Approximate values from a learned model (not first-principles results).

Crystal; Symmetry; System; Theory; Remark; Result
MgCN2 (magnesium cyanamide); P63/mmc, hexagonal; sulfur dopant on a nitrogen site (S_N); ML-r²SCAN with HSE06 band edges; further charges may be stable; donor level (0/+) above Ev 2.71 eV
Sr15Mo8MgIr8O48; P1, triclinic; -; ML-r²SCAN+U; -; bulk modulus B 181 GPa
amorphous SiTaOx (Si:Ta = 80:20); -; -; ML-r²SCAN with HSE06's shift; "a learned potential made the glass; this method failed a lab check"; estimated optical band gap (Tauc) 5.55 eV
Bi2S5; P-1; -; ML-r²SCAN; -; bulk modulus B 21.1 GPa
Mg14Zn14Cd7GeS37; P-1, triclinic; -; ML-r²SCAN+rVV10; -; heat of formation -1.15 eV atom⁻¹
CoGa3 on SiGe(110); -; -; ML-r²SCAN; -; areal energy density of the interface 0.86 J m⁻²
Zn0.375Cd0.625Se/In0.5625Al0.4375P on InAs(110); -; -; ML-HSE06 with spin–orbit coupling; this method failed a lab check; valence-band edge of Zn0.375Cd0.625Se above that of In0.5625Al0.4375P -0.43 eV
CsCl-type SmRh (110) on top of cubic SrTiO3 (110); -; -; ML-r²SCAN+rVV10 with HSE06 band edges; "this method failed a lab check; 4f levels left out"; barrier height ΦBn 0.07 eV
radium copper oxide Ra2CuO3; Immm, orthorhombic; -; ML-r²SCAN; -; electron effective mass m* 1.45 m₀
ScTaF8; P-1; (001) surface; an ML model of the study of adsorption in HSE06 (starting from r²SCAN+rVV10's structures); -; HSE06 adsorption energy of CO -0.20 eV
Zn; Fm-3m; dilute Ru solute; ML-r²SCAN; -; enthalpy of solution from the pure element -0.11 eV
Ir; Fm-3m; dilute Bi solute; ML-r²SCAN; -; enthalpy of solution from the pure element 2.98 eV
Sc-Ir-Cu compound Sc8IrCu2; C2/m, monoclinic; -; ML-r²SCAN; -; intraband plasma frequency 1.55 eV
VTe3; P21/c; (001) surface, from the bulk band edges; ML-r²SCAN+rVV10; -; ionization potential 4.90 eV
amorphous Sb–Se–S (35 at.% Sb, 47 at.% Se and 18 at.% S); -; -; ML-HSE; a learned potential made the glass; estimated Eg excluding tail states 1.82 eV
Li3GeBi3S7; R3m, rhombohedral; -; ML-r²SCAN; -; bulk modulus B 38.7 GPa
potassium neodymium protactinium oxide KNd2PaO6; P21/c, monoclinic; -; ML-r²SCAN; without LO-TO splitting; highest-frequency Γ mode without LO–TO splitting 673 1/cm
PtS (platinum monosulfide); P42/m, tetragonal; silicon dopant on a sulfur site (Si_S); ML-HSE; further charges may be stable; donor level (0/+) above Ev 0.48 eV
In0.1875Al0.5625Ga0.25Sb/GaAs1−xSbx (x = 0.9375) heterojunction, pseudomorphic on GaSb(001); -; -; ML-HSE06 with spin–orbit coupling; this method failed a lab check; conduction-band edge of GaAs0.0625Sb0.9375 above that of In0.1875Al0.5625Ga0.25Sb -0.53 eV
Ni (nickel); -; isolated Ba solute atom; ML-r²SCAN; -; enthalpy of solution from the pure element 5.00 eV
BaTa(BeO4)2; C2/m, monoclinic; vacancy-mediated barium self-diffusion, ion charge: 2, path: the easiest; ML-r²SCAN on a learned potential's paths; -; migration energy ΔEm 1.70 eV
Zr4Se3SO4; P-43m; -; ML-r²SCAN; -; estimated energy band gap 1.69 eV
Os (0001) on a MgGa2O4 (001) substrate; -; -; ML-r²SCAN+rVV10 with HSE06 band edges; -; barrier height ΦBn 1.78 eV
N3PdZn8; R3m; -; ML-r²SCAN; -; rigidity modulus 49 GPa